Surrogate-model predictions

According to surrogate r2SCAN+rVV10, a film of CdSe(0001)A [P63mc] on MnTiO3(0001) [R-3] has a work of separation (WoS) of 0.76 J/m².
At the surrogate r2SCAN+rVV10 level, a film of FeNi(100) [P4/mmm] on BiVO4(010) [C2/c] (remark: this method failed a lab check: work of separation) shows a work of separation (WoS) of 2.06 J/m².
At the surrogate r2SCAN+rVV10 level, a film of Ta5Si3(101) [I4/mcm] on BaAg5(11-21) [P6/mmm] shows a work of separation (WoS) of 2.65 J/m².
At the surrogate r2SCAN+rVV10 level, a film of Ta4AlC3(0001) [P63/mmc] on Pt(100) [Fm-3m] shows a work of separation (WoS) of 6.58 J/m².
At the surrogate r2SCAN+rVV10 level, a film of Au(110) [Fm-3m] on CoPt(001) [P4/mmm] shows a work of separation (WoS) of 3.24 J/m².
According to surrogate r2SCAN+rVV10, a film of CaTi2O4(010) [Cmcm] on Si(100) [Fd-3m] (remark: this method failed a lab check: work of separation) has a work of separation (WoS) of 2.04 J/m².
According to surrogate r2SCAN+rVV10, I4/mmm TiH2(101) on R-3m Sr2NI(11-20) (remark: this method failed a lab check: work of separation) has a work of separation (WoS) of 0.84 J/m².
At the surrogate r2SCAN+rVV10 level, a film of Ti3InN(110) [Pm-3m] on Ta(100) [Im-3m] shows a work of separation (WoS) of 4.47 J/m².
According to surrogate r2SCAN+rVV10, a film of Nb2AlC(0001) [P63/mmc] on Si(110) [Fd-3m] (remark: this method failed a lab check: work of separation) has a work of separation (WoS) of 4.26 J/m².
At the surrogate r2SCAN+rVV10 level, a film of BN(0001) [P63/mmc] on FeGa3(111) [P42/mnm] shows a work of separation (WoS) of 0.34 J/m².
According to surrogate r2SCAN+rVV10, a film of ZrH2(101) [I4/mmm] on Ti5Te4(110) [I4/m] has a work of separation (WoS) of 1.09 J/m².
At the surrogate r2SCAN+rVV10 level, a film of In(001) [I4/mmm] on Cr2AlC(0001) [P63/mmc] shows a work of separation (WoS) of 3.04 J/m².